Estimates for ideal, clean interfaces

Formula & Method & Remark & W_sep [J m⁻²] \\
\hline
Pm-3m VTc(110) on P-421c Pd4S(001) & ML-predicted r2SCAN+rVV10 & - & 4.6 \\
film of YOF(0001) on CsH(100) & ML-predicted r2SCAN+rVV10 & - & 0.2 \\
film of Ag2ZnSiS4(010) on TlInS2(0001) & ML-predicted r2SCAN+rVV10 & - & 0.4 \\
film of Cu(111) on PtGe(011) & ML-predicted r2SCAN+rVV10 & - & 2.4 \\
film of CoSi(111) on Ba3Nb2O8(0001) & ML-predicted r2SCAN+rVV10 & this method failed a lab check: work of separation & 0.9 \\
film of YCo5(0001) on GeSb2Te4(0001) & ML-predicted r2SCAN+rVV10 & this method failed a lab check: work of separation & 1.6 \\
Cmcm CaTi2O4(001) on P63/mmc InGaO3(0001) & ML-predicted r2SCAN+rVV10 & this method failed a lab check: work of separation & 2.2 \\
film of PdGa(100) on Nb5Se4(110) & ML-predicted r2SCAN+rVV10 & - & 1.4 \\
film of Rb2PtCl6(100) on Ca3SnO(100) & ML-predicted r2SCAN+rVV10 & - & 1.3 \\
P21/c MoO2(100) on Fddd RuGa2(001) & ML-predicted r2SCAN+rVV10 & this method failed a lab check: work of separation & 1.7 \\
P6/mmm ThNi2(0001) on P2/c ScTaO4(010) & ML-predicted r2SCAN+rVV10 & this method failed a lab check: work of separation & 1.2 \\
film of Pt2Si(112) on Co2FeAl(110) & ML-predicted r2SCAN+rVV10 & - & 4.3 \\
film of Cu(100) on TlI(111) & ML-predicted r2SCAN+rVV10 & this method failed a lab check: work of separation & 0.9 \\
film of NbTe2(20-1) on PdHg(110) & ML-predicted r2SCAN+rVV10 & - & 0.9 \\
Cmcm CrB(010) on P4/nmm SmSF(001) & ML-predicted r2SCAN+rVV10 & this method failed a lab check: work of separation & 2 \\
PdSi(111)–Cd(0001) interface & ML-predicted r2SCAN+rVV10 & this method has passed no lab check, and failed one on pairs that react & 1.6 \\
R-3m RbLuS2(10-14) on Pm-3m BaSnO3(110) & ML-predicted r2SCAN+rVV10 & - & 0.9 \\
film of HfB12(111) on FeNi3(111) & ML-predicted r2SCAN+rVV10 & - & 5.7 \\
film of PdAs2(110) on Si(100) & ML-predicted r2SCAN+rVV10 & this method failed a lab check: work of separation & 1.9 \\
film of Sc2Si2O7(010) on InN(10-10) & ML-predicted r2SCAN+rVV10 & - & 1.2 \\
film of Nb3Pt(110) on Na2S5(001) & ML-predicted r2SCAN+rVV10 & this method failed a lab check: work of separation & 3.6 \\
film of Gd2BiO2(101) on Nb2Se3(10-1) & ML-predicted r2SCAN+rVV10 & - & 0.9 \\
F-43m InAs(110) on Fm-3m RbI(110) & ML-predicted r2SCAN+rVV10 & - & 0.3 \\
film of VTc(111) on HfB12(100) & ML-predicted r2SCAN+rVV10 & - & 5.2 \\